Na3W10Si16 (#139), neutral missing Na atom (VNa), Na-rich by ML-r2SCAN => defect formation enthalpy ΔH_f 0.9 eV
MoO3(100)/Mg(0001) interface by ML-r²SCAN+rVV10 (remark: this method failed a lab check) => work of separation 3.0 J/m2
Ba(OCN)Br (#62) by ML-r2SCAN => electronic dielectric constant 3.0
NaMoF4 (#14) by ML-r²SCAN+U => predicted band gap 4.1 eV
Co5Si2B (#140), Co_Si–Si_Co double antisite, charge: 0 by ML-r2SCAN => total energy change on exchanging the positions of two nearby atoms 1.4 eV
LaBi7Sc7FeO24 (#146) by ML-HSE06 => predicted band gap 3.8 eV
glassy In–Ca–O–N (42.3 at.% In, 3.2 at.% Ca, 30.6 at.% O and 24 at.% N) by ML-r2SCAN (remark: a learned potential made the glass) => static relative permittivity 19
Li2LaPt9N3 (#160), neutral missing Pt atom (VPt), Pt-rich by ML-r2SCAN => defect formation enthalpy ΔH_f 0.4 eV
glassy Si–Mg–O (30.3 at.% Si, 4.5 at.% Mg and 65.2 at.% O) by ML-r2SCAN (remark: a learned potential made the glass) => formation energy per atom -2.9 eV/atom
monolayer GeSe on As(0001) by ML-r²SCAN+rVV10 => work of separation without relaxation 0.4 J/m2
LiCu2PSe4 (I-42m), (001) surface, from the bulk band edges by ML-r2SCAN => VBM depth below vacuum 4.9 eV
BaMo4O8(PO4)2 (#121), Rh-for-Mo substitution (RhMo) by ML-HSE06 (remark: further charges may be stable) => acceptor ionization energy (0/-) 1.8 eV